ML-HSE06 + spin-orbit coupling predicts that InGaN (6.25% In)/InGaN (18.75% In), strained to GaN (0001) (remark: this method failed a lab check) has an E_c(In0.1875Ga0.8125N) - E_c(In0.0625Ga0.9375N) of -0.35 eV.

ML-HSE06 + spin-orbit coupling gives In0.1875Al0.125Ga0.6875As/Al0.9375Ga0.0625As0.25Sb0.75, strained to GaAs (110) (remark: this method failed a lab check) an E_c(Al0.9375Ga0.0625As0.25Sb0.75) - E_c(In0.1875Al0.125Ga0.6875As) of -0.11 eV.

ML-HSE06 + spin-orbit coupling gives InP/Hg0.4375Zn0.125Mg0.4375Se, strained to InP (001) (remark: this method failed a lab check) an E_c(Hg0.4375Zn0.125Mg0.4375Se) - E_c(InP) of -0.31 eV.

ML-HSE06 + spin-orbit coupling gives In0.125Ga0.875As0.125Sb0.875/In0.25Al0.75As0.5Sb0.5, strained to InAs (001) (remark: this method failed a lab check) an E_c(In0.25Al0.75As0.5Sb0.5) - E_c(In0.125Ga0.875As0.125Sb0.875) of 0.46 eV.

ML-HSE06 + spin-orbit coupling predicts that AlAs0.5P0.3125Sb0.1875/GaAs, strained to GaAs (001) (remark: this method failed a lab check) has an E_c(GaAs) - E_c(AlAs0.5P0.3125Sb0.1875) of 0.04 eV.

ML-HSE06 + spin-orbit coupling gives InGaSb (43.75% In)/In0.375Al0.625As0.125Sb0.875, strained to InAs (001) (remark: this method failed a lab check) an E_c(In0.375Al0.625As0.125Sb0.875) - E_c(In0.4375Ga0.5625Sb) of 0.51 eV.

ML-HSE06 + spin-orbit coupling gives In0.4375Ga0.5625As/AlAs0.8125Sb0.1875 on GaSb(001) (remark: this method failed a lab check) an E_c(AlAs0.8125Sb0.1875) - E_c(In0.4375Ga0.5625As) of 0.76 eV.

ML-HSE06 + spin-orbit coupling predicts that Al0.8125Ga0.1875P/Hg0.125Zn0.3125Mg0.5625S0.125Se0.875 on GaAs(001) (remark: this method failed a lab check) has an E_c(Hg0.125Zn0.3125Mg0.5625S0.125Se0.875) - E_c(Al0.8125Ga0.1875P) of 0.04 eV.

ML-HSE06 + spin-orbit coupling predicts that In0.1875Al0.125Ga0.6875As/GaAsP (56.25% P), strained to GaAs (001) (remark: this method failed a lab check) has an E_c(GaAs0.4375P0.5625) - E_c(In0.1875Al0.125Ga0.6875As) of 0.32 eV.

ML-HSE06 + spin-orbit coupling gives In0.75Ga0.25As0.5625P0.4375/GaAsP (87.5% P), strained to GaAs (001) (remark: this method failed a lab check) an E_c(GaAs0.125P0.875) - E_c(In0.75Ga0.25As0.5625P0.4375) of 0.41 eV.

ML-HSE06 + spin-orbit coupling predicts that In0.125Ga0.875As/GaAs0.8125Sb0.1875 on In0.5Ga0.5P(001) (remark: this method failed a lab check) has an E_c(GaAs0.8125Sb0.1875) - E_c(In0.125Ga0.875As) of 0.14 eV.

ML-HSE06 + spin-orbit coupling gives Zn0.25Cd0.75Se/Zn0.3125Mg0.6875S0.0625Se0.9375 on InP(001) (remark: this method failed a lab check) an E_c(Zn0.3125Mg0.6875S0.0625Se0.9375) - E_c(Zn0.25Cd0.75Se) of 0.93 eV.

ML-HSE06 + spin-orbit coupling gives MgS0.25Se0.625Te0.125/Al0.625Ga0.375As0.0625Sb0.9375, strained to InAs (110) (remark: this method failed a lab check) an E_c(Al0.625Ga0.375As0.0625Sb0.9375) - E_c(MgS0.25Se0.625Te0.125) of 0.34 eV.

ML-HSE06 + spin-orbit coupling predicts that ZnCdTe (6.25% Zn)/ZnCdTe (43.75% Zn), strained to CdTe (001) (remark: this method failed a lab check) has an E_c(Zn0.4375Cd0.5625Te) - E_c(Zn0.0625Cd0.9375Te) of 0.13 eV.

ML-HSE06 + spin-orbit coupling predicts that GaAsSb (25% Sb)/AlGaAs (25% Al), strained to GaAs (001) (remark: this method failed a lab check) has an E_c(Al0.25Ga0.75As) - E_c(GaAs0.75Sb0.25) of 0.15 eV.

ML-HSE06 + spin-orbit coupling gives ZnSSe (81.25% Se)/Hg0.0625Zn0.9375Se0.9375Te0.0625, strained to ZnS0.0625Se0.8125Te0.125 (110) (remark: this method failed a lab check) an E_c(Hg0.0625Zn0.9375Se0.9375Te0.0625) - E_c(ZnS0.1875Se0.8125) of -0.07 eV.

ML-HSE06 + spin-orbit coupling gives GaAs/Zn0.75Cd0.25S0.4375Te0.5625, strained to GaAs (001) (remark: this method failed a lab check) an E_c(Zn0.75Cd0.25S0.4375Te0.5625) - E_c(GaAs) of 0.26 eV.

ML-HSE06 + spin-orbit coupling gives In0.875Ga0.125As/In0.25Al0.0625Ga0.6875As0.75Sb0.25 on InP(001) (remark: this method failed a lab check) an E_c(In0.25Al0.0625Ga0.6875As0.75Sb0.25) - E_c(In0.875Ga0.125As) of 0.39 eV.

ML-HSE06 + spin-orbit coupling gives In0.1875Ga0.8125As0.8125Sb0.1875/AlP0.375Sb0.625 on GaAs(001) (remark: this method failed a lab check) an E_c(AlP0.375Sb0.625) - E_c(In0.1875Ga0.8125As0.8125Sb0.1875) of 0.09 eV.

ML-HSE06 + spin-orbit coupling gives InP/In0.1875Ga0.8125As0.6875Sb0.3125, strained to InP (001) (remark: this method failed a lab check) an E_c(In0.1875Ga0.8125As0.6875Sb0.3125) - E_c(InP) of -0.08 eV.

ML-HSE06 + spin-orbit coupling predicts that AlGaAs (31.25% Al)/SiGe (3.125% Ge), strained to GaAs0.5P0.5 (001) (remark: this method failed a lab check) has an E_c(Si0.96875Ge0.03125) - E_c(Al0.3125Ga0.6875As) of -0.76 eV.

ML-HSE06 + spin-orbit coupling predicts that Hg0.5625Zn0.125Mg0.3125Se0.625Te0.375/InGaSb (12.5% In), strained to GaSb (110) (remark: this method failed a lab check) has an E_c(In0.125Ga0.875Sb) - E_c(Hg0.5625Zn0.125Mg0.3125Se0.625Te0.375) of 0.59 eV.

ML-HSE06 + spin-orbit coupling gives InGaP (87.5% In)/InAlP (81.25% In), strained to InAs (001) (remark: this method failed a lab check) an E_c(In0.8125Al0.1875P) - E_c(In0.875Ga0.125P) of 0.24 eV.

ML-HSE06 + spin-orbit coupling gives Si0.34375Ge0.625Sn0.03125/Hg0.5625Cd0.4375S0.75Te0.25 on GaSb(110) (remark: this method failed a lab check) an E_c(Hg0.5625Cd0.4375S0.75Te0.25) - E_c(Si0.34375Ge0.625Sn0.03125) of -0.10 eV.